# Predictions of a model fitted to DFT for real and hypothetical materials

We ran ML-r2SCAN+rVV10 on VNi₃ (001) deposited on CaGeN₂ (001) (remark: this method failed a lab check) and found that its work of separation is 3.6 J/m².
When Pt (111) deposited on TaAs₂ (100), coincidence cell 3 is calculated with ML-r2SCAN+rVV10 (remark: this method failed a lab check), the work of separation is 3.4 J/m².
When P42/nmc Nb4O5(100) on Pnma LaCrO3(100) is calculated with ML-r2SCAN+rVV10 (remark: this method failed a lab check), the work of separation is 2.8 J/m².
When TaIrTe₄ (001) deposited on cubic PbTiO₃ (100) is calculated with ML-r2SCAN+rVV10 (remark: this method failed a lab check), the work of separation is 0.4 J/m².
We ran ML-r2SCAN+rVV10 on CuAl (001) deposited on ZnAl₂S₄ (110) (remark: this method failed a lab check) and found that its work of separation is 1.1 J/m².
When F-43m VFeSb(110) on P63/mmc MoSe2(0001) is calculated with ML-r2SCAN+rVV10 (remark: this method failed a lab check), the work of separation is 0.8 J/m².
When B₆As (101̄1) deposited on Ti (101̄1) is calculated with ML-r2SCAN+rVV10 (remark: this method failed a lab check), the work of separation is 5.0 J/m².
When PtSi (101) deposited on La₂GeI₂ (0001) is calculated with ML-r2SCAN+rVV10 (remark: this method failed a lab check), the work of separation is 0.4 J/m².
We ran ML-r2SCAN+rVV10 on Ba₂ZrO₄ (001) deposited on Au (111), coincidence cell 2 (remark: this method failed a lab check) and found that its work of separation is 0.8 J/m².
When YIr₂ (111) deposited on TaSi₂ (0001) is calculated with ML-r2SCAN+rVV10 (remark: this method failed a lab check), the work of separation is 4.3 J/m².
When BaTiF₆ (101̄0) deposited on CaPtO₃ (110) is calculated with ML-r2SCAN+rVV10 (remark: this method failed a lab check), the work of separation is 1.0 J/m².
When Sb₂Te₃ (0001) deposited on Ru (101̄1), coincidence cell 4 is calculated with ML-r2SCAN+rVV10 (remark: this method failed a lab check), the work of separation is 2.3 J/m².
When R-3m Bi(0001) on Fm-3m Pt(100), fit 3 is calculated with ML-r2SCAN+rVV10 (remark: this method failed a lab check), the work of separation is 2.4 J/m².
We ran ML-r2SCAN+rVV10 on InSe (0001) (P6̄m2) deposited on In₆S₇ (100) (remark: this method failed a lab check) and found that its work of separation is 0.2 J/m².
We ran ML-r2SCAN+rVV10 on MgB₂ (101̄1) deposited on CoSi₂ (111) (remark: this method failed a lab check) and found that its work of separation is 2.8 J/m².
We ran ML-r2SCAN+rVV10 on Mo₂GaC (0001) deposited on Ca₃VN₃ (100) (remark: this method failed a lab check) and found that its work of separation is 1.9 J/m².
We ran ML-r2SCAN+rVV10 on ZrS₃ (001) deposited on CuInS₂ (110) (remark: this method failed a lab check) and found that its work of separation is 0.3 J/m².
We ran ML-r2SCAN+rVV10 on Pd (111) deposited on PbS (110), coincidence cell 2 (remark: this method failed a lab check) and found that its work of separation is 1.9 J/m².
When Ba₃V₂O₈ (0001) deposited on Ge₂ON₂ (110) is calculated with ML-r2SCAN+rVV10 (remark: this method failed a lab check), the work of separation is 1.1 J/m².
When NbIr₃ (100) deposited on Li₃P (101̄1), coincidence cell 3 is calculated with ML-r2SCAN+rVV10 (remark: this method failed a lab check), the work of separation is 2.4 J/m².
When Ta₄AlC₃ (0001) deposited on body-centered cubic W (111) is calculated with ML-r2SCAN+rVV10 (remark: this method failed a lab check), the work of separation is 4.7 J/m².
When Pd (100) deposited on Ba₃SiO₅ (001) is calculated with ML-r2SCAN+rVV10 (remark: this method failed a lab check), the work of separation is 1.1 J/m².
We ran ML-r2SCAN+rVV10 on Hf₂Ge (112) deposited on Hf₃Si₂ (110) (remark: this method failed a lab check) and found that its work of separation is 4.1 J/m².
When tetragonal MoO₂ (100) deposited on MnIr (101) is calculated with ML-r2SCAN+rVV10 (remark: this method failed a lab check), the work of separation is 2.3 J/m².